formula & symmetry & case & method & remark & result \\
\hline
Sr3Ga2SnS7 & R-3m & - & ML-HSEsol & - & ΔE$_{f}$ -1.45 eV/atom \\
BaCu$_{2}$Se$_{2}$(001) (Pnma) grown on Al$_{2}$O$_{3}$(11$\bar{2}$3) (R$\bar{3}$c) & - & - & ML-r2SCAN+rVV10 with HSE06 band edges & - & valence band discontinuity ΔE$_{v}$ (positive if higher in BaCu$_{2}$Se$_{2}$) 3.31 eV \\
CdAs2 & P21/c & - & ML-r2SCAN meta-GGA & without LO-TO splitting & highest-frequency Γ mode without LO–TO splitting 253 cm^-1 \\
Al & I4/mmm & dilute Mn solute & ML-r2SCAN meta-GGA & - & ΔH$_{sol}$ (elemental solute reference) -0.53 eV \\
Er$_{2}$NiSi$_{3}$ & C222$_{1}$ & neutral missing Er atom, Er-rich regime & ML-r2SCAN+rVV10 & - & E$_{f}$ 4.58 eV \\
1L-α-In$_{2}$Se$_{3}$ (octahedral In down) contacted by TiTe$_{2}$ & - & - & ML-r2SCAN+rVV10 & - & unrelaxed work of adhesion 0.26 J/m^2 \\
YZn$_{2}$NaTe$_{4}$ & No. 82 & temperature: 300 & ML-r2SCAN meta-GGA & - & r2SCAN-BTE orientationally averaged lattice thermal conductivity at room temperature in the isotopically pure limit 0.97 W/mK \\
MoAl$_{3}$O$_{6}$ & No. 146 & - & ML-r2SCAN+U & - & m$_{h}$* 7.0 m_0 \\